Calculated results with some random noise added

β-Ga2O3, Mg replacing a Ga atom paired with a Si_Ga substitution by approximate HSE06 -> binding energy (positive if they attract) (Mg_Ga(-1) + Si_Ga(+1) → Mg_Ga–Si_Ga(0)) 0.15 eV
HfSiO4 (space group I41/amd), complex of P replacing a Si atom and P in place of one Si atom by approximate HSE06 -> binding energy (positive if they attract) (Fermi level at the valence band's top) 0.37 eV
zinc-blende CdTe, first-neighbour pair formed by As at a site normally held by Te and the Te monovacancy by approximate HSE06 -> binding energy at E_F = mid-gap 0.58 eV
zinc-blende AlAs, Al vacancy adjacent to a single O atom replacing As by approximate HSE06 (remark: v_Al can rearrange into a lower defect) -> binding energy of the +1 complex 1.97 eV
4H-SiC, beryllium on the silicon site paired with beryllium substituting for silicon by approximate HSE06 (remark: Be_Si–Be_Si can rearrange into a lower defect) -> binding energy (positive if they attract) (Be_Si(-1) + Be_Si(-1) → Be_Si–Be_Si(-2)) 0.04 eV
diamond cubic Si, Ge on Si's site next to S on Si's site by approximate HSE06 -> pair binding energy for a Fermi level at the conduction band's bottom 0.08 eV
zircon (ZrSiO4), Al on Si's site next to Y on Zr's site by approximate HSE06 -> charge-neutral pair binding energy 0.11 eV
rutile SnO2 (space group P42/mnm), N occupying one O site next to N substituting for O by approximate HSE06 -> stabilization energy of the pair in N_O(-1) + N_O(0) → N_O–N_O(-1) 0.11 eV
rhombohedral LaAlO3 (space group R-3c), vacancy of Al next to a vacancy of O by approximate HSE06 -> binding energy (positive if they attract) (v_Al(-3) + v_O(0) → v_Al–v_O(-3)) 0.16 eV
zinc-blende GaAs, Se atom occupying an As site next to substitutional Sn on the Ga sublattice by approximate HSE06 -> charge-conserving binding energy for Se_As(+1) + Sn_Ga(+1) → Se_As–Sn_Ga(+2) -0.67 eV
monoclinic HfO2, In on Hf's site next to Ti on Hf's site by approximate HSE06 -> binding energy of the pair in charge state -3 -0.26 eV
cubic ZnS, Al at a site normally held by Zn and the V_S defect side by side by approximate HSE06 -> binding energy for E_F pinned at the valence band's top -1.42 eV